All values below are estimates from a machine-learned model of what the named method would give, not calculations or measurements. Some random noise has been added.

Question: For one P atom in place of a host O atom directly beside Hf substituting for Y in bixbyite Y2O3, what is the neutral-pair binding energy (positive when the pair is more stable than its separate neutral parts) in ML-predicted HSE06? Answer: 4.0 eV.
The segregation energy per dopant atom for the TiSi2 (C54)/SiGe(110) heterointerface hosting B at an interstitial site (remark: an idealized interface), according to ML-predicted r2SCAN, is about -3.7 eV.
Applied to interstitial Li placed at the amorphous Ba0.8La0.2O1.1-on-Si(001) interface (remark: an idealized interface; a learned potential made the glass), ML-predicted r2SCAN gives the segregation energy (minimum dopant energy over interface sites minus its energy within the semiconductor) as -0.6 eV.
The segregation energy per atom (most stable interface position minus a position inside the semiconductor) for an extra Mn atom between lattice sites where TaGe2 meets Si(110) (remark: an idealized interface), according to ML-predicted r2SCAN, is about -1.95 eV.
Turning to an extra Zn atom between lattice sites attached to a vacant site bordered by three Ga in substitutional positions in Si (Fd-3m), the ML-predicted HSE06 trap binding energy (last interstitial only, all species neutral, positive if trapped) amounts to 3.2 eV.
The ML-predicted HSE06 result for the binding energy (neutral pair relative to its separate neutral parts, positive if bound) of Se substituting for Te immediately neighbouring Sb at a site normally held by Cd in zinc-blende CdTe is about 0.4 eV.
System: Ag(111) in contact with B-type pentoxide-type Ta2O5(100) across an interface containing O at an areal density of 8.4 nm^-2 (remark: this method failed a lab check: a work of adhesion's change between two substrates); functional: ML-predicted r2SCAN+rVV10; relaxed adhesion energy (work per area to split the interface, minimized over which surface keeps the impurity): 1.1 J/m2.
For the pairing energy (isolated neutral defects minus neutral pair, positive if bound) of the nearest-neighbour pair of the vanadium interstitial and Bi occupying one Ti site in tetragonal SrTiO3, ML-predicted HSE06 yields 1.40 eV.
For interstitial S directly beside a single C interstitial in Al2O3 (C2/m), the binding energy (cost of moving the two defects far apart, all species neutral) expected from ML-predicted HSE06 is 2.4 eV.
For the Pt/Si(110) heterointerface hosting a substitutional Be atom (remark: an idealized interface), ML-predicted r2SCAN gives the segregation energy per dopant atom as -2.6 eV.
When Ta at an interstitial site at the interface that Si(110) forms with Mo2C (remark: an idealized interface) is treated with ML-predicted r2SCAN, the interface segregation energy (lowest-energy interface site minus semiconductor bulk site) is -2.3 eV.
Question: For an extra Zn atom between lattice sites as a nearest neighbour of an extra H atom between lattice sites in bulk 2H-WS2, what is the binding energy (drop in energy from two distant neutral defects to one neutral pair) in ML-predicted HSE06? Answer: 1.26 eV.
ML-predicted r2SCAN predicts the relaxed separation work for the interface between Cu(111) and BaO-ended BaZrO3(001) (cubic perovskite structure) containing 13.3 C atoms per square nanometre (remark: not checked against measurements) to be about 0.92 J/m².
The neutral-interstitial binding energy that ML-predicted HSE06 assigns to a cluster of four Sb substituted next to a vacancy in Ge (Fd-3m) with B at an interstitial site attached is 2.81 eV.
Evaluating the best-site segregation energy for an extra N atom between lattice sites in the interfacial region of amorphous Ti0.8Zr0.2O2/Ge(001) (remark: an idealized interface; a learned potential made the glass) with ML-predicted r2SCAN gives about -2.2 eV.
ML-predicted HSE06 puts the pair binding strength (energy by which the neutral pair lies below its separate neutral constituents) for an interstitial Ag atom and Cl substituting for O on neighbouring sites in β-Ga2O3 at about -0.7 eV.
Density functional theory with ML-predicted r2SCAN puts the relaxed interfacial work of separation for AgMg(110) on MoB2(10-14) (rhombohedral MoB2 structure) with a sheet density of 6.4e14 C atoms per cm² where the two meet (remark: not checked against measurements) at about 2.34 J/m².
